Values estimated by a neural network (not simulated directly)

LiBaAlF6 [P21/c] by ML-r²SCAN (remark: without LO-TO splitting) -> highest zone-center phonon frequency 690 cm⁻¹
MgF2 (110) [P42/mnm]/GeAsSe (001) [Pnna] by ML-r2SCAN+rVV10 (remark: this method failed a lab check) -> work of separation 0.23 J/m²
amorphous 59.2SnO2–18.3Ta2O5–14.8Bi2O3–7.7Ga2O3 (mol%) by ML-r²SCAN (remark: a learned potential made the glass) -> static dielectric constant 17.8
LaZr5Ga2 [Pbam] by ML-r²SCAN -> shear modulus 42.1 GPa
bilayer of Nb2CS2 by ML-r2SCAN+rVV10 (remark: this method failed a lab check) -> work of separation 0.384 J/m²
amorphous 30PbO–26ZnO–26WO3–18TiO2 (mol%) by ML-r2SCAN with HSE06's shift (remark: a learned potential made the glass; this method failed a lab check) -> predicted Tauc gap 3.79 eV
Sr3AlN3 [P21/c], (100) facet by ML-r2SCAN+rVV10 -> ionization potential 1.81 eV
AgMg15Hf8O32 [Cm] by ML-HSE -> predicted band gap 2.00 eV
Sn2Nb2O7 [P21] by ML-r2SCAN+rVV10 (remark: without LO-TO splitting) -> highest zone-center phonon frequency 868 cm⁻¹
monolayer HfSe2 on Zn(0001) by ML-r2SCAN+rVV10 -> unrelaxed work of separation 0.49 J/m²
NbVIr2Ge2 [Pm] by ML-r²SCAN -> mean electron effective mass 0.32 electron masses
In2O3 [Ia-3], substitutional chlorine on the oxygen site by ML-r2SCAN with HSE06 band edges (remark: further charges may be stable) -> transition level above valence band (+1/0) 2.58 eV
Y2Rh2Ag [P4/mbm] by ML-r²SCAN -> predicted band gap 0.00 eV
Ti13NbCN10 [P63mc] by ML-r²SCAN -> plasma frequency 2.52 eV
PbZr0.25Hf0.75O3–KTaO3 heterointerface (substrate: K0.5Na0.5NbO3(001)) by an ML model of a dielectric-dependent hybrid with spin–orbit coupling (remark: this method failed a lab check) -> electron barrier from the first layer into the second -0.21 eV
W (110) on top of wurtzite-type ZnO (10−10) by ML-r2SCAN+rVV10 with HSE06 band edges -> electron barrier -0.18 eV